A machine-learned model estimated all of the following values to approximate the stated functional; they are not calculations or measurements. Some random noise has been added.

For an interstitial molybdenum atom at the interface between Ga (α-gallium) and Si (110) (remark: an idealized interface), we find the surrogate r2SCAN dopant segregation energy (best interface site relative to the semiconductor interior, negative if the interface is preferred) to be about -2.0 eV.
Surrogate r2SCAN bulk-to-interface transfer energy (dopant energy at the best interface site minus that in the semiconductor) for a single magnesium atom replacing Si at the Re/Si (111) interface (remark: an idealized interface): -3.5 eV.
With surrogate r2SCAN, the dopant segregation energy for antimony substituting for Si at the interface that SiGe (110) forms with Nb₃Ga₂ (remark: an idealized interface) is about -1.47 eV.
For an interstitial manganese atom at the interface between a-Ta₀.₇Ga₀.₃O₂.₂ and Si (100) (remark: an idealized interface; a learned potential made the glass), the surrogate r2SCAN segregation energy per dopant atom is -0.68 eV.
With the surrogate r2SCAN functional, the interfacial segregation energy for arsenic occupying one Ge site sitting between the a-PrYO₃ film and the Ge (100) surface (remark: an idealized interface; a learned potential made the glass) works out to about 0.2 eV.
Surrogate r2SCAN puts the best-site segregation energy (interface minus semiconductor interior) for lithium at an interstitial site placed at the ZrSi₂ (C49)-on-Si (110) interface (remark: an idealized interface) at -1.09 eV.
Applied to a single chromium interstitial in the interfacial region of CoSi₂/Si (110) (remark: an idealized interface), surrogate r2SCAN gives the best-site segregation energy as about -3.2 eV.
System: one chromium atom in an interstitial position where RhSi meets SiGe (110) (remark: an idealized interface); functional: surrogate r2SCAN; interfacial dopant segregation energy: about -2.24 eV.
The short answer is that the surrogate r2SCAN bulk-to-interface transfer energy (dopant energy at the best interface site minus that in the semiconductor) for ruthenium at an interstitial site in the interfacial region of YGa₂/Si (111) (remark: an idealized interface) is -1.43 eV.
The surrogate r2SCAN value of the interfacial segregation energy (energy at the preferred interface site, taking the semiconductor interior as zero) for the a-Lu₀.₈Ti₀.₂O₁.₆/Si (100) interface with the manganese interstitial (remark: an idealized interface; a learned potential made the glass) is 0.5 eV.
